Estimated by a model fitted to DFT

ML-predicted r²SCAN gives Ru migration by the interstitial mechanism in ZrO2 (P21/c) (monoclinic, charge +2) a migration barrier of 3.61 eV.
surrogate HSE gives the complex formed by magnesium replacing silicon and gold replacing silicon in 4H-CSi a binding energy (positive if they attract) (Au_Si(-1) + Mg_Si(-1) → Au_Si–Mg_Si(-2)) of 0.19 eV.
surrogate HSE gives the complex formed by boron replacing hafnium and arsenic replacing oxygen in ferroelectric orthorhombic HfO2 a binding energy (positive if they attract) (As_O(-1) + B_Hf(-1) → As_O–B_Hf(-2)) of 1.46 eV.
estimated HSE predicts that the complex formed by an oxygen vacancy and iron replacing aluminum in alpha-Al2O3 (R-3c) has a binding energy (positive if they attract) (between neutral defects) of 1.69 eV.
ML-predicted HSE gives the complex formed by antisite yttrium on the oxygen sublattice and tungsten replacing yttrium in bixbyite O3Y2 (remark: shallow levels aren't counted) a transition level above valence band (0/-1) of 4.6 eV.
estimated r²SCAN predicts that migration of the Ca(Si)–V(Si) pair in diamond-cubic Si (charge state -4) has a migration barrier of 2.56 eV.
ML-predicted HSE predicts that the complex formed by an interstitial fluorine atom and yttrium replacing boron in c-BN (remark: shallow levels aren't counted) has a transition level above valence band (+1/0) of 1.35 eV.
surrogate HSE gives the complex formed by an oxygen self-interstitial and magnesium replacing silicon in quartz (O2Si) (P3221) (remark: shallow levels aren't counted) a transition level above valence band (0/-1) of 2.66 eV.